This document contains no calculations or measurements, only machine-learned estimates of what each named method would give. Some random noise has been added.

Next is the carbon interstitial held at the vacancy-dopant cluster B4V in diamond-cubic Ge (Fd-3m), where surrogate DFT-HSE06 puts the neutral-interstitial binding energy at 3.7 eV.
Note that the surrogate DFT-HSE06 binding energy (neutral defects, positive = bound) for Be on Ge's site next to Br on Ge's site in diamond-cubic Ge (Fd-3m) is 1.56 eV.
Density functional theory with surrogate DFT-HSE06 puts the pair binding energy for neutral defects (positive means attraction) for Bi on Si's site next to interstitial Hf in zinc-blende SiGe (F-43m, an ordered alloy) at about 0.1 eV.
The surrogate DFT-HSE06 result for the E<sub>bind</sub> (neutral defects, isolated defects minus complex) of silver at a substitutional site complexed with germanium at a substitutional site in Si is about -0.1 eV.
Next is an extra zinc atom between lattice sites at an interface site in the Tl/Ge (100) stack (remark: an idealized interface), where surrogate DFT-r2SCAN puts the energy of segregation (dopant at the optimal interface site minus dopant in the semiconductor) at -1.65 eV.
For calcium replacing beryllium neighboring a palladium interstitial (Ca(Be)–Pd(i)) in bromellite (BeO), the binding energy (positive if they attract) (between neutral defects) at the surrogate DFT-HSE06 level of theory is 0.8 eV.
Next is tellurium substituting for Si at the interface that SiGe (110) forms with HfSi (remark: an idealized interface), where surrogate DFT-r2SCAN puts the interfacial segregation energy (energy at the preferred interface site, taking the semiconductor interior as zero) at -1.9 eV.
The surrogate DFT-HSE06 prediction for the binding energy (cost of moving the two defects far apart, all species neutral) of a vacant S site in the first coordination shell of a single carbon adatom in single-layer WS2 is about 2.89 eV.
What does surrogate DFT-HSE06 give for the complex binding energy for neutral defects (positive means attraction) of the complex formed by substitutional S on the P site and Sc at an interstitial site in zinc-blende InP? 0.4 eV.
The value we adopt for the surrogate DFT-r2SCAN interfacial work of separation (both surfaces relaxed, impurity retained by the one that binds it more strongly) of a film of TiN (001) on RuSi (110) with nitrogen at an areal density of 7.4 nm^-2 at the interface (remark: not checked against measurements) is about 1.08 J/m2.
The surrogate r2SCAN+rVV10 data give the separation energy per unit area (after relaxation, impurity kept on the side that minimizes the energy) for In (101) in contact with NiSi2 (110) across an interface containing nitrogen at an areal density of 2.9 nm^-2 (remark: this method has passed no lab check, and failed one on pairs that react) as about 1.36 J/m2.
The relaxed work of separation that surrogate DFT-r2SCAN assigns to the Pb (001)/LiNbO3 (11-20) stack with 2.4e14 atoms/cm² of oxygen between the layers (remark: not checked against measurements) is 0.6 J/m2.
Checked the surrogate DFT-HSE06 binding energy (positive if they attract) (between neutral defects) for a Se–Sb defect pair (Se(Ge)–Sb(Ge)) in zinc blende Si₀.₅Ge₀.₅ (ordered alloy phase) and got 0.3 eV.
The surrogate DFT-r2SCAN value of the solute segregation energy (energy with the dopant at its preferred interface site less that with it in the semiconductor) for a single phosphorus atom replacing Si at the junction of a-Zr0.7La0.3O1.85 and Si (100) (remark: an idealized interface; a learned potential made the glass) is -0.3 eV.
The table lists the surrogate DFT-HSE06 association energy (positive if bound) for neutral defects for a vacant O site adjacent to a Fe-for-Hf substitution (Va_O–Fe_Hf) in hafnium(IV) oxide (HfO₂) (Pca2₁, orthorhombic) as 4.55 eV.
